Properties predicted by machine learning for known or invented materials (not calculations)

Calculations on antimony incorporated on the tellurium sublattice (Sb_Te) in Te₂O₃F₂ (P1̄, no. 2) with ML-r²SCAN+rVV10 with HSE06 band edges (remark: further charges may be stable) yield a trap level E_t − E_v (−1/0) of 1.49 eV.